Wherever a method is named below, the value is a machine-learned estimate of what it would give, not a calculation or measurement. Some random noise has been added.

The entry for a substitutional Bi dopant paired with a substitutional Mn dopant in diamond cubic Si records the ML-predicted hybrid DFT (HSE06) Eb (> 0 is attractive) for neutral pair from neutral constituents as 1.6 eV.
With the ML-predicted hybrid DFT (HSE06) functional, the pairing energy for neutral defects (> 0 is attractive) for a W–Zr defect pair (W_Ge–Zr_i) in diamond-cubic germanium works out to about 2.22 eV.
Estimated interstitial-to-cluster binding energy for a single F interstitial trapped by the In4V complex in elemental silicon (Si) (remark: all defects neutral) (ML-predicted hybrid DFT (HSE06)): about 1.9 eV.
Question: For a vacancy whose nearest neighbours include three Mg in α-Ge with the Ru_i defect attached, what is the interstitial detachment energy (cost of moving the added interstitial far from the cluster, all species neutral) in ML-predicted hybrid DFT (HSE06)? Answer: 1.93 eV.
The interstitial detachment energy (cost of moving the added interstitial far from the cluster, all species neutral) for a monovacancy with one Zn substituted in its first shell in α-Ge after capturing interstitial Fe, according to ML-predicted hybrid DFT (HSE06), is about 2.7 eV.
Note that the ML-predicted hybrid DFT (HSE06) total complex binding energy (summed formation energies of the neutral constituents minus that of the neutral cluster) for the ZnIn3V complex in α-Ge is 4.31 eV.
In this work, the association energy (neutral defects, positive = bound) for Fe_Si-Hf_Si in diamond cubic silicon (Fd-3m) at the ML-predicted hybrid DFT (HSE06) level is about 1.5 eV.
The cumulative binding energy that ML-predicted hybrid DFT (HSE06) assigns to a vacancy decorated with one N and one Ge on adjacent substitutional sites in silicon (Si) (remark: all defects neutral) is 2.8 eV.
Based on ML-predicted hybrid DFT (HSE06), the sequential binding energy (energy with which the preformed neutral cluster holds one further neutral interstitial) for Pd at an interstitial site added to a cluster of one C substituted next to a vacancy in diamond-cubic germanium is estimated at 3.6 eV.
For the O_{i}-Re_{Si} associate in Si, the binding energy (positive if they attract) (between neutral defects) at the ML-predicted hybrid DFT (HSE06) level of theory is 0.40 eV.
The value we adopt for the ML-predicted hybrid DFT (HSE06) Eb for neutral pair from neutral constituents (positive if bound) of Cu on Si's site next to interstitial Fe in diamond cubic Si (Fd-3m) is 1.5 eV.
Here the binding energy of the complex (positive = bound) for neutral defects for C on the Ge site adjacent to vanadium on the Ge site in zinc-blende SiGe (ordered alloy structure) is given by ML-predicted hybrid DFT (HSE06) as 0.39 eV.
Using ML-predicted hybrid DFT (HSE06), we find that the interstitial detachment energy (cost of moving the added interstitial far from the cluster, all species neutral) for a single Ge4V defect in Si after capturing a single F interstitial is 2.1 eV.
